These calculated values have been blurred a little, so none is exact

## sinoite (Si2N2O), v_Si–H_i
approximate HSE06 hybrid DFT results
remark: v_Si–H_i(-3) may not be converged
ε(2−/3−) − E_v: 3.55 eV

## ordered Hf0.5Zr0.5O2 (space group Pc), Ta_Hf–v_Hf, chemically ordered alloy
approximate HSE06 hybrid DFT results
remark: Ta_Hf–v_Hf(-5) may not be converged; some electrons of Ta_Hf(-4) may be the host's own; v_Hf can rearrange into a lower defect
E_b for n-type limit, E_F = E_c (> 0 is attractive): -1.28 eV